These calculated values have been blurred a little, so none is exact

{"compound": "zinc-blende gallium monoarsenide", "space_group": "F-43m", "system": "gallium-vacancy-assisted migration of gallium-site tin, charge state -2", "method": "approximate r²SCAN", "ΔE_m for 3D migration [eV]": 1.94}
{"compound": "wurtzite aluminium nitride", "space_group": "P6_3mc", "system": "B_{i} diffusion, charge state +3", "method": "approximate HSE06", "migration energy in the (0 0 1) plane [eV]": 1.01}
{"compound": "orthorhombic yttrium(III) fluoride", "space_group": "Pnma", "system": "Sb_{i} diffusion, charge state -1", "method": "approximate r²SCAN", "remark": "The r2SCAN search in 64 sites also met a path whose top is at only about 0.5 eV; The lowest form's or the saddle's largest moves, in the smaller cell and then in HSE06, add up to over 0.8 Å, so HSE06's value is less sure", "migration energy in the (0 1 0) plane [eV]": 0.99}
{"compound": "zinc-blende gallium monophosphide", "space_group": "F-43m", "system": "Pt_{i} diffusion, charge state 0", "method": "approximate r²SCAN", "ΔE_m for 3D migration [eV]": 0.99}
{"compound": "zinc-blende ZnS", "space_group": "F-43m", "system": "In_{i} diffusion, charge state +1", "method": "approximate r²SCAN", "ΔE_m for 3D migration [eV]": 0.65}
{"compound": "3C-carborundum", "space_group": "F-43m", "system": "Fe_{i} diffusion, charge state 0, unpaired electrons: 2", "method": "approximate HSE06", "ΔE_m for 3D migration [eV]": 2.45}
{"compound": "garnet Y3Al5O12", "space_group": "Ia-3d", "system": "S_{i} diffusion, charge state -2", "method": "approximate r²SCAN", "remark": "r2SCAN's barrier changed by +0.52 eV from the smaller supercell to the larger, so it may not be converged in the cell's size; In r2SCAN a form with the displaced host atom further from the guest, or the host further rearranged, lies up to 0.4 eV below the lowest compact form", "migration barrier height along [1 -1 -1] [eV]": 1.82}
{"compound": "zinc-blende cadmium(II) telluride", "space_group": "F-43m", "system": "tellurium-vacancy-assisted migration of tellurium-site phosphorus, charge state +1", "method": "approximate r²SCAN", "ΔE_m for 3D migration [eV]": 1.76}
{"compound": "La2O3", "space_group": "P-3m1", "system": "Cl migration by the vacancy mechanism, hexagonal, on O's site, paired with a vacancy of O, charge +3", "method": "approximate r²SCAN", "remark": "The guest and the vacancy have formal charges of one sign, so they may repel, and be kept together only by the definition; In r2SCAN a form with the empty site further from the guest, or the host further rearranged, lies up to 0.2 eV below the lowest compact form", "migration energy in the (0 0 1) plane [eV]": 0.96}
{"compound": "GeO2", "space_group": "P42/mnm", "system": "Cl migration by the vacancy mechanism, rutile, on O's site, paired with a vacancy of O, charge +3", "method": "approximate r²SCAN", "remark": "The guest and the vacancy have formal charges of one sign, so they may repel, and be kept together only by the definition", "ΔE_m for 3D migration [eV]": 2.26}
{"compound": "orthorhombic disilicon dinitride oxide", "space_group": "Cmc2_1", "system": "As_{i} diffusion, charge state -1", "method": "approximate r²SCAN", "migration barrier height along [0 0 1] [eV]": 0.89}
{"compound": "Sc2O3", "space_group": "Ia-3", "system": "Ge migration by the vacancy mechanism, bixbyite, on Sc's site, paired with a vacancy of Sc, charge -2", "method": "approximate r²SCAN", "ΔE_m for 3D migration [eV]": 2.38}